Machine-learning estimates, not calculations

Within estimated HSE06, a nearest-neighbor pair of Sn at a Ge site and Bi on the Ge site in zinc-blende SiGe (F-43m) (an ordered alloy) is found to have a complex binding energy, Bi_Ge(+1) + Sn_Ge(0) → Bi_Ge–Sn_Ge(+1) of -0.03 eV.
The Y_Cu substitutional defect adjacent to a single Ta atom replacing Cu in cuprite Cu2O was studied in ML-predicted HSE06, where its stabilization energy of the pair in Ta_Cu(+2) + Y_Cu(+1) → Ta_Cu–Y_Cu(+3) equals -0.77 eV.
A complex of S at a site normally held by O and substitutional Fe on the Al site at nearest-neighbour separation in alpha-Al2O3 was studied in estimated HSE06, where its binding energy with the Fermi level at the valence band's top equals -0.42 eV.
Within estimated HSE06, a complex of an interstitial H atom and the As_N substitutional defect at nearest-neighbour separation in wurtzite AlN (P63mc) is found to have a binding energy (positive if they attract) (As_N(0) + H_i(-1) → As_N–H_i(-1)) of 0.28 eV.
A Cu atom at an interstitial site beside substitutional F on the O sublattice in monoclinic HfO2 was studied in ML-HSE06, where its pair binding energy at total charge -2 equals 1.06 eV.
The C_Mg substitutional defect next to one Sb atom in place of a host Mg atom in MgO (Fm-3m) was studied in surrogate HSE06, where its binding energy of the complex formed via C_Mg(+2) + Sb_Mg(+3) → C_Mg–Sb_Mg(+5) equals -0.93 eV.
Within ML-HSE06, the B_In-Lu_Ga pair in In0.5Ga0.5As, with In and Ga in alternate (001) planes (the real alloy is mostly random) is found to have a binding energy at E_F = the conduction band's bottom of 0.27 eV.
Within estimated HSE06, the nearest-neighbour configuration of an extra Na atom between lattice sites and substitutional Mg on the Ga site in beta-Ga2O3 (C2/m) is found to have a binding energy in the neutral charge state of 4.01 eV.